Estimated by a model fitted to DFT

Compound	Case	Theory	Binding energy (positive if they attract) (between neutral defects) [eV]
monoclinic HfO₂	Mg_Hf-Cd_Hf pair	ML-estimated DFT-HSE06	0.95